ML estimates for real and hypothetical materials (not calculations).

compound, symmetry, theory, remark, estimated energy band gap [eV]
Hf₂AuRh₂Cu₂As₄, Pm, ML-HSE06, -, 0.0
Dy₅TiMo₃O₁₆, P1̄, ML-GW (G0W0 from r2SCAN), 4f levels left out, 0.9
BaSc₂SnO₆, R3, ML-HSE06, -, 5.1
CsB₃Se₅, P2₁, ML-HSE06, -, 3.0
Ba2CrUS6, I41/a, ML-DD-r2SCANH with spin-orbit coupling, -, 1.6
Ir₄Ge₃Sb₆Te₃, R3̄, ML-HSE06, -, 1.0
Bi₄Ta₃ClO₁₆, P1, ML-HSE06, -, 2.9
RhGe2Be4, P21/m, ML-HSE06, -, 0.0
K(O₂)₄, P1, ML-HSE06, -, 0.9
Fe2GeTe4, Pnma, ML-HSE06, -, 0.5
Ca₃Cd(O₂)₄, P2, ML-HSE06, -, 4.6
Cs₂TaNbIn₄O₁₂, P1̄, ML-G0W0 with spin-orbit coupling, -, 4.6
Ba2CaB6O12, R-3c, ML-HSE06, -, 6.7
Cd7RhGe22S40, Cm, ML-HSE06, -, 1.3
Rb₂LiGaSb₂, P1̄, ML-HSE06, -, 1.2
Ca₂O(O₂), P2/c, ML-HSE06, -, 5.1
K₁₆Mo₇O₂₉, Pm, ML-HSE06, -, 4.1
BaAl₄Zn₃I₄O₂₄, P1̄, ML-HSE06, -, 3.7
RbVO₂F₂, P2₁/m, ML-HSE06, -, 3.8
Na₂Yb₂Th₅Bi₅Pd₂, C2/m, ML-HSE06, -, 0.0
BaNbO2N, I4cm, ML-HSE06, -, 2.4
Sr2MnAs2, Ibam, ML-HSE06, -, 1.7
Sb2O2(CO3), Cm, ML-HSE06, -, 3.8
Mg₁₁Be₅P₂₀, Ia3̄, ML-GW (G0W0 from r2SCAN), -, 1.8
Ti₈O₁₅, C2/m, ML-HSE06, -, 0.7
phenakite-type lithium zinc vanadate, -, ML-HSEsol, -, 5.1
CaZr(MoO₄)₃, R3c, ML-HSE06, -, 5.0
Sc₂Nb₂F₁₃, P1̄, ML-HSE06, -, 1.5
TlGeF₃, P1, ML-HSE06, -, 4.4
Mg₃(BO₃)(AsO₄), P6₃mc, ML-G0W0 with spin-orbit coupling, -, 6.5
HfZr₂TiO₈, P1̄, ML-HSE06, -, 4.5
Sr₂Cr₂AsPO₁₂, P2₁2₁2₁, ML-GW (G0W0 from r2SCAN), -, 3.8